ML estimates (not calculations):

ML-HSE predicts that MgGa3Co20Se8S24 [#123] has a predicted VBM–CBM gap of 0.00 eV. ML-r2SCAN+rVV10 predicts that AgSn2P3 (010) [#5] has an ionisation energy of 5.20 eV. ML-GGA-PBEsol gives YMg3Pd12 [#123] a bulk resistivity at room temperature of 18.2 uOhm cm. ML-r²SCAN gives SrSnO4 [#4] (remark: without LO-TO splitting) a highest Γ-point phonon frequency of 854 cm-1. ML-r²SCAN predicts that La2Ge4Zn3Ga [#115] has a modulus of elasticity in shear of 30.4 GPa. ML-HSE gives a Na-on-O antisite (NaO) in Na2BiSbO6 [#146] (remark: further charges may be stable) a trap level E_t − E_v (0/1-) of 2.69 eV. ML-r²SCAN predicts that Rb3SbTe2As2S5 [#2] (at 300 K) has a lattice thermal conductivity κ_pure of isotopically pure material of 0.35 W/(m·K). ML-r²SCAN gives amorphous Hf61Sc33Al6 oxynitride with 22% N (remark: a learned potential made the glass) a low-frequency dielectric constant of 21.4.